YSi on amorphous Al2O3; ML-r2SCAN (remark: a learned potential made the glass; this method failed a lab check); metal gate effective work function 3.46 eV
amorphous Ge44Te40Se16; ML-r2SCAN (remark: a learned potential made the glass); εs 25.7